amorphous In75As25 oxide by ML-r2SCAN+rVV10 (remark: a learned potential made the glass) -> cation coordination number (mean) 5.42
SiO$_2$–P$_2$O$_5$–Ta$_2$O$_5$ glass (81 mol% SiO$_2$, 9.5 mol% P$_2$O$_5$, 9.5 mol% Ta$_2$O$_5$) by ML-r2SCAN+rVV10 (remark: a learned potential made the glass) -> cation coordination number (mean) 4.22
Y$_{0.61}$Al$_{0.24}$Si$_{0.15}$O$_{0.71}$N$_{0.58}$ glass by ML-r2SCAN+rVV10 (remark: a learned potential made the glass) -> cation coordination number (mean) 5.19
Ta$_2$O$_5$-HfO$_2$ glass (molar ratio 61.3:38.7) by ML-r2SCAN+rVV10 (remark: a learned potential made the glass) -> cation coordination number (mean) 5.82
In$_2$O$_3$–PbO glass (55 mol% In$_2$O$_3$, 45 mol% PbO) by ML-r2SCAN+rVV10 (remark: a learned potential made the glass) -> cation coordination number (mean) 5.06
amorphous In86Zn6Al5Ga3 oxide by ML-r2SCAN+rVV10 (remark: a learned potential made the glass) -> cation coordination number (mean) 5.45
amorphous Ta84Ge13Bi3 oxide by ML-r2SCAN+rVV10 (remark: a learned potential made the glass) -> cation coordination number (mean) 5.46
La$_2$O$_3$-TeO$_2$-MgO glass (molar ratio 70.9:15.4:13.7) by ML-r2SCAN+rVV10 (remark: a learned potential made the glass) -> cation coordination number (mean) 6.09
HfO$_2$-In$_2$O$_3$ glass (molar ratio 87:13) by ML-r2SCAN+rVV10 (remark: a learned potential made the glass) -> cation coordination number (mean) 6.23
amorphous Mg56Ti44 oxide by ML-r2SCAN+rVV10 (remark: a learned potential made the glass) -> cation coordination number (mean) 5.31
Hf$_{0.67}$Al$_{0.33}$O$_{0.1}$N$_{1.16}$ glass by ML-r2SCAN+rVV10 (remark: a learned potential made the glass) -> cation coordination number (mean) 5.03
SiO$_2$–B$_2$O$_3$–GeO$_2$ glass (70.1 mol% SiO$_2$, 14.9 mol% B$_2$O$_3$, 14.9 mol% GeO$_2$) by ML-r2SCAN+rVV10 (remark: a learned potential made the glass) -> cation coordination number (mean) 3.73
TiO$_2$–Al$_2$O$_3$–WO$_3$ glass (51.5 mol% TiO$_2$, 22.7 mol% Al$_2$O$_3$, 25.8 mol% WO$_3$) by ML-r2SCAN+rVV10 (remark: a learned potential made the glass) -> cation coordination number (mean) 5.06
B$_2$O$_3$–Ta$_2$O$_5$–ZrO$_2$ glass (31.7 mol% B$_2$O$_3$, 30.9 mol% Ta$_2$O$_5$, 37.4 mol% ZrO$_2$) by ML-r2SCAN+rVV10 (remark: a learned potential made the glass) -> cation coordination number (mean) 4.92
Hf$_{0.89}$Nb$_{0.11}$O$_{1.68}$N$_{0.25}$ glass by ML-r2SCAN+rVV10 (remark: a learned potential made the glass) -> cation coordination number (mean) 6.25
La$_2$O$_3$-Sc$_2$O$_3$-Y$_2$O$_3$ glass (molar ratio 59:29:12) by ML-r2SCAN+rVV10 (remark: a learned potential made the glass) -> cation coordination number (mean) 6.21
amorphous Al48Ga36Ni16 oxide by ML-r2SCAN+rVV10 (remark: a learned potential made the glass) -> cation coordination number (mean) 4.58
Si$_{0.65}$B$_{0.21}$Al$_{0.09}$Zr$_{0.05}$O$_{0.92}$N$_{0.62}$ glass by ML-r2SCAN+rVV10 (remark: a learned potential made the glass) -> cation coordination number (mean) 3.86
SnO$_2$–Ga$_2$O$_3$–SiO$_2$ glass (53.7 mol% SnO$_2$, 22 mol% Ga$_2$O$_3$, 24.4 mol% SiO$_2$) by ML-r2SCAN+rVV10 (remark: a learned potential made the glass) -> cation coordination number (mean) 5.04
SnO$_2$–ZnO–In$_2$O$_3$–Ga$_2$O$_3$ glass (58.1 mol% SnO$_2$, 25.6 mol% ZnO, 11.6 mol% In$_2$O$_3$, 4.7 mol% Ga$_2$O$_3$) by ML-r2SCAN+rVV10 (remark: a learned potential made the glass) -> cation coordination number (mean) 5.44
Ta$_2$O$_5$–Nb$_2$O$_5$–CaO glass (42.9 mol% Ta$_2$O$_5$, 25.2 mol% Nb$_2$O$_5$, 31.9 mol% CaO) by ML-r2SCAN+rVV10 (remark: a learned potential made the glass) -> cation coordination number (mean) 5.85
amorphous Nb65Sc35 oxide by ML-r2SCAN+rVV10 (remark: a learned potential made the glass) -> cation coordination number (mean) 5.86
amorphous Y86Te14 oxide by ML-r2SCAN+rVV10 (remark: a learned potential made the glass) -> cation coordination number (mean) 5.93
Ta$_2$O$_5$-SiO$_2$ glass (molar ratio 70.9:29.1) by ML-r2SCAN+rVV10 (remark: a learned potential made the glass) -> cation coordination number (mean) 5.28
Si$_{0.78}$Al$_{0.22}$ON$_{0.59}$ glass by ML-r2SCAN+rVV10 (remark: a learned potential made the glass) -> cation coordination number (mean) 4.04
amorphous In56W44 oxide by ML-r2SCAN+rVV10 (remark: a learned potential made the glass) -> cation coordination number (mean) 5.46
amorphous W62Fe32Al6 oxynitride with 46% N by ML-r2SCAN+rVV10 (remark: a learned potential made the glass) -> cation coordination number (mean) 4.94
TeO$_2$–Al$_2$O$_3$–ZrO$_2$ glass (59 mol% TeO$_2$, 28.2 mol% Al$_2$O$_3$, 12.8 mol% ZrO$_2$) by ML-r2SCAN+rVV10 (remark: a learned potential made the glass) -> cation coordination number (mean) 4.40
amorphous Y70Fe23Sr7 oxide by ML-r2SCAN+rVV10 (remark: a learned potential made the glass) -> cation coordination number (mean) 5.89
Al$_2$O$_3$–ZnO–TiO$_2$ glass (39.9 mol% Al$_2$O$_3$, 54.5 mol% ZnO, 5.6 mol% TiO$_2$) by ML-r2SCAN+rVV10 (remark: a learned potential made the glass) -> cation coordination number (mean) 4.38
SiO$_2$-Al$_2$O$_3$ glass (molar ratio 95.8:4.2) by ML-r2SCAN+rVV10 (remark: a learned potential made the glass) -> cation coordination number (mean) 4.00
Bi$_2$O$_3$–Nb$_2$O$_5$–P$_2$O$_5$ glass (40 mol% Bi$_2$O$_3$, 37 mol% Nb$_2$O$_5$, 23 mol% P$_2$O$_5$) by ML-r2SCAN+rVV10 (remark: a learned potential made the glass) -> cation coordination number (mean) 5.28